{"compound": "amorphous Ni50La29Mg21 oxide", "method": "ML-r2SCAN with HSE06's shift", "remark": "a learned potential made the glass; this method failed a lab check", "estimated Tauc gap [eV]": 4.1}
{"compound": "C9H14N4O4", "space_group": "#4", "system": "neutral O vacancy (VO), O-rich regime", "method": "ML-DFT (r2SCAN)", "formation energy [eV]": 2.5}
{"compound": "Ga0.08Sb0.52Se0.4 glass", "method": "ML-r2SCAN+rVV10", "remark": "a learned potential made the glass", "density [g/cm³]": 5.5}
{"compound": "Nb3Si/amorphous HfSiO4 interface", "method": "ML-DFT (r2SCAN)", "remark": "a learned potential made the glass; this method failed a lab check", "effective work function [eV]": 4.1}
{"compound": "Sc2Ge2O7", "space_group": "#10", "system": "O vacancy (VO)", "method": "ML-r2SCAN with HSE06 band edges", "remark": "further charges may be stable", "transition level above valence band (+1/0) [eV]": 2.5}
{"compound": "Si0.68B0.27Ge0.05O1.86 glass", "method": "ML-r2SCAN with HSE06's shift", "remark": "a learned potential made the glass; this method failed a lab check", "estimated Tauc gap [eV]": 7.1}
{"compound": "TiS3", "space_group": "#11", "system": "O-for-S substitution (OS)", "method": "ML-r2SCAN+rVV10 with HSE06 band edges", "remark": "further charges may be stable", "transition level above valence band (+1/0) [eV]": 0.1}
{"compound": "SrSc2S4", "space_group": "#62", "system": "Mn-for-Sc substitution (MnSc)", "method": "ML-hybrid DFT (HSE06)", "remark": "further charges may be stable", "transition level above valence band (+1/0) [eV]": 0.3}
{"compound": "ZnHg2Se3", "space_group": "#36", "system": "(010)-oriented surface, from the bulk band edges", "method": "ML-r2SCAN+rVV10", "ionization energy [eV]": 5.6}
{"compound": "Pd2Si on Cd2SeTe(110)", "method": "ML-DFT (r2SCAN)", "interface energy [J/m²]": 0.9}
{"compound": "K0.5Ag0.5NbO3/Ba0.5Pb0.5HfO3 on KNbO3(001)", "method": "an ML model of a dielectric-dependent hybrid + spin-orbit coupling", "remark": "this method failed a lab check", "hole barrier from the first layer into the second [eV]": -0.3}
{"compound": "CsFeO2", "space_group": "Cmce", "system": "at 300 K", "method": "ML-r2SCAN+U", "isotopically pure lattice thermal conductivity [W/(m K)]": 1.5}
{"compound": "O3Al9Si", "space_group": "#194", "method": "ML-DFT (r2SCAN)", "mean linear thermal expansion at 300 K [ppm/K]": 13}
{"compound": "junction between CdSe and GaAs0.375Sb0.625 on AlSb(001)", "method": "ML-HSE06 + spin-orbit coupling", "remark": "this method failed a lab check", "hole barrier from the first layer into the second [eV]": -1.3}
{"compound": "CsIn3S5", "space_group": "#14", "system": "(100)-oriented surface", "method": "ML-r2SCAN+rVV10", "surface energy [J/m²]": 0.4}
{"compound": "Fm-3m BaTe(100) on Fd-3m CoCr2O4(110)", "method": "ML-r2SCAN+rVV10", "remark": "this method failed a lab check", "work of separation [J/m²]": 0.9}
{"compound": "KAuF4", "space_group": "#140", "system": "(001)-oriented surface, from the bulk band edges", "method": "ML-DFT (r2SCAN)", "ionization energy [eV]": 7.2}
{"compound": "Cs5KPtTe2", "space_group": "#6", "system": "(20-1)-oriented surface", "method": "ML-r2SCAN+rVV10", "surface energy [J/m²]": 0.3}
{"compound": "single-layer HfSe2/VTe2 interface", "method": "ML-r2SCAN+rVV10 with HSE06 band edges", "remark": "this method failed a lab check", "electron barrier [eV]": 0.3}
{"compound": "CoAl(110) on top of LaScO3(010)", "method": "ML-r2SCAN+rVV10", "remark": "this method failed a lab check", "work of separation [J/m²]": 1.4}
{"compound": "Ti2In5 on InGaP2(001)", "method": "ML-r2SCAN with HSE06 band edges", "remark": "this method failed a lab check", "electron barrier [eV]": 0.8}
{"compound": "Ir3Au2In8", "space_group": "#65", "method": "ML-DFT (r2SCAN)", "shear modulus [GPa]": 34}
{"compound": "Ba3Li3Ti20Mn3O46", "space_group": "#59", "system": "(001)-oriented surface", "method": "ML-r2SCAN+U+rVV10", "surface energy [J/m²]": 1.0}
{"compound": "CsIn(CO3)2", "space_group": "R3m", "system": "(0001) surface, from the bulk band edges", "method": "ML-DFT (r2SCAN)", "ionization energy [eV]": 4.7}